According to ML-r2SCAN+U+rVV10 shifted to the HSE06 gap, NH4Mn(HCO2)Cl2 (space group C2/c, no. 15) has a direct absorption onset at α = 1 μm⁻¹ of 5.2 eV.
According to ML-r2SCAN shifted to the HSE06 gap, Ca2GeP2 (space group P21/c, no. 14) has a direct absorption onset at α = 1 μm⁻¹ of 1.4 eV.
At the ML-r2SCAN+rVV10 shifted to the HSE06 gap level, Cs2TeBr6 (space group Fm-3m) shows a direct absorption onset at α = 1 μm⁻¹ of 3.0 eV.
At the ML-r2SCAN+rVV10 shifted to the HSE06 gap level, PaLa14KTe7S17 (space group C2/c, no. 15) shows a direct absorption onset at α = 1 μm⁻¹ of 2.3 eV.
According to ML-r2SCAN shifted to the HSE06 gap, Sn3In10Ge3N18 (space group C2, no. 5) has a direct absorption onset at α = 1 μm⁻¹ of 1.4 eV.
According to ML-r2SCAN shifted to the HSE06 gap, SnMgSiO5 (space group Pna21, no. 33) has a direct absorption onset at α = 1 μm⁻¹ of 5.2 eV.
At the ML-r2SCAN+rVV10 shifted to the HSE06 gap level, AuRaKGe (space group P21/m, no. 11) shows a direct absorption onset at α = 1 μm⁻¹ of 0.8 eV.
According to ML-r2SCAN+rVV10 shifted to the HSE06 gap, Ga2Zr2I3F9 (space group Cc, no. 9) has a direct absorption onset at α = 1 μm⁻¹ of 2.9 eV.
According to ML-r2SCAN shifted to the HSE06 gap, SnHf2MgSe6 (space group R3, no. 146) has a direct absorption onset at α = 1 μm⁻¹ of 1.8 eV.
According to ML-r2SCAN+rVV10 shifted to the HSE06 gap, LiAsH2Se2 (space group C2/m, no. 12) has a direct absorption onset at α = 1 μm⁻¹ of 2.5 eV.
At the ML-r2SCAN shifted to the HSE06 gap level, GaMgNaF6 (space group P-31c, no. 163) shows a direct absorption onset at α = 1 μm⁻¹ of 8.9 eV.
According to ML-r2SCAN+rVV10 shifted to the HSE06 gap, Mo2SiS6 (space group Aem2, no. 39) has a direct absorption onset at α = 1 μm⁻¹ of 2.1 eV.